- Zr2S (P6_3/mmc), neutral sulfur vacancy (VS), sulfur chemical potential at its upper limit: ML-r2SCAN meta-GGA ΔE_f 4.6 eV
- LaAu2Al3 (P6/mmm), neutral aluminum vacancy (VAl), aluminum chemical potential at its upper limit: ML-r2SCAN meta-GGA ΔE_f 1.1 eV
- Cu2Au2Zn (C2/m), neutral gold vacancy (VAu), gold chemical potential at its upper limit: ML-r2SCAN meta-GGA ΔE_f 0.8 eV
- ZnTiN2 (Pnma), neutral nitrogen vacancy (VN), nitrogen chemical potential at its upper limit: ML-r2SCAN meta-GGA ΔE_f 2.0 eV
- Nb3Al2N (I4/mmm), neutral nitrogen vacancy (VN), nitrogen chemical potential at its upper limit: ML-r2SCAN meta-GGA ΔE_f 2.9 eV
- InTeO4 (Cmmm), neutral tellurium vacancy (VTe), tellurium chemical potential at its upper limit: ML-r2SCAN+U ΔE_f 3.1 eV
- Ba3Hf2O7 (Fmm2), neutral barium vacancy (VBa), barium chemical potential at its upper limit: ML-r2SCAN meta-GGA ΔE_f 8.7 eV
- Rb4NaLiNb2S8 (P2_12_12_1), neutral niobium vacancy (VNb), niobium chemical potential at its upper limit: ML-r2SCAN+rVV10 ΔE_f 5.7 eV
- Tl4AgGaAs2Se (Cccm), neutral selenium vacancy (VSe), selenium chemical potential at its upper limit: ML-HSE06 hybrid DFT ΔE_f 2.4 eV
- BiNbO4 (C2), neutral oxygen vacancy (VO), oxygen chemical potential at its upper limit: ML-r2SCAN meta-GGA ΔE_f 4.0 eV
- Al2GeS (I-42d), neutral Ge vacancy, Ge-rich: ML-r2SCAN+rVV10 ΔE_f 2.9 eV
- Pb4Bi2Se7 (R-3m), neutral selenium vacancy (VSe), selenium chemical potential at its upper limit: ML-r2SCAN+rVV10 ΔE_f 2.1 eV